Compound  Method  Remark  Result
amorphous Ge oxynitride with 33% N  ML-DFT-HSE06  a learned potential made the glass  predicted E_gap (incl. tail states) 3.35 eV
glassy Se-Sb-Si-Te (35 at.% Sb, 18 at.% Si and 9 at.% Te, balance Se)  ML-DFT-HSE06  a learned potential made the glass  predicted Eg (without band tails) 1.73 eV